crystal & space group & system & theory & remark & result \\
\hline
MnPdBe & P4/mmm & - & ML-r2SCAN & - & modulus of rigidity 71 GPa \\
Au impurity in Al at T = 850 K & - & - & ML-r2SCAN & - & grain-boundary segregation free energy ΔG_seg -0.4 eV \\
LaPdCoGe2 & #156 & - & ML-r2SCAN & - & Drude plasma energy ħΩ_p 2.9 eV \\
a-TiSbB (atomic ratio Ti:Sb:B = 44:46:10) & - & - & ML-r2SCAN+rVV10 & a learned potential made the glass & Young's modulus E 66 GPa \\
WIr on zinc oxide (0001) & - & - & ML-r2SCAN with HSE06 band edges & this method failed a lab check & electron Schottky barrier -0.2 eV \\
ordered Hf2.5Zr2.5C2 & #166 & - & ML-r2SCAN & - & room-temperature resistivity 42 μΩ cm \\
Sc3InSn4O10 & #13 & - & ML-r2SCANh & without LO-TO splitting & highest optical phonon frequency at Γ 686 cm^-1 \\
RbLaCdSe3 & #63 & - & ML-HSE06 & - & predicted Eg 3.0 eV \\
monolayer SnS on Ru(0001) & - & - & ML-r2SCAN+rVV10 & - & ideal work of separation (unrelaxed) 2.3 J m-2 \\
a-Ti–Ta–Ba–W–O (20 at.% Ti, 7.7 at.% Ta, 2.6 at.% Ba, 1.9 at.% W and 67.7 at.% O) & - & - & ML-r2SCAN+rVV10 & a learned potential made the glass & material density 5.4 g/cm3 \\
Cs6Sn4Bi2PbAu & #19 & - & ML-HSE06 & - & predicted Eg 1.3 eV \\
bcc tungsten(100)/calcium titanate (010) junction & - & - & ML-r2SCAN+rVV10 & this method failed a lab check & work of separation 3.0 J m-2 \\
CaRhZn3 & #38 & - & ML-r2SCAN+rVV10 & - & Drude plasma energy ħΩ_p 4.6 eV \\
ScGa24Al7N32 & #1 & - & ML-r2SCAN & - & CBM effective mass 0.24 m₀ \\
Lu2AgGa & #225 & silver diffusion via vacancies, path: the easiest & ML-r2SCAN on a learned potential's paths & - & migration barrier 1.3 eV \\
Hf3NbZn4 & P4/mmm & (111) surface & ML-r2SCAN & - & surface energy per unit area 2.1 J m-2 \\
CsAl2GeRhSe4S3 & #11 & Cs_S–S_Cs double antisite, charge: 0 & ML-r2SCAN+rVV10 & - & close anti-site pair energy 4.0 eV \\
β-Al0.75In0.5Ga0.75O3/β-Al0.75Ga1.25O3 on β-Al0.25Ga1.75O3(010) & - & - & an ML model of a dielectric-dependent hybrid + spin-orbit coupling & this method failed a lab check & hole barrier from β-Al0.75In0.5Ga0.75O3 into β-Al0.75Ga1.25O3 0.0 eV \\
a-GaAsSe (atomic ratio Ga:As:Se = 28:11:61) & - & - & ML-r2SCAN+D3 & a learned potential made the glass & predicted Eg (without band tails) 1.8 eV \\
HgC4N2H4Cl2 & #12 & - & ML-r2SCAN and r2SCAN+rVV10 & - & low-frequency dielectric constant 6.2 \\
Sc2Se3 & Fddd & Co on Sc's site & ML-HSE06 & further charges may be stable & acceptor ionization energy (0/-) 0.2 eV \\
TiPd9Al2 & #123 & neutral missing palladium atom, Pd-rich limit & ML-PBEsol & - & ΔEf 1.4 eV \\
Ca7NiC24O48 & #65 & - & ML-r2SCAN & without LO-TO splitting & highest optical phonon frequency at Γ 1899 cm^-1 \\
Cu2MgSiTe3S & #8 & iron on the magnesium site & ML-DD-RSH-CAM & further charges may be stable & acceptor ionization energy (0/-) 1.7 eV \\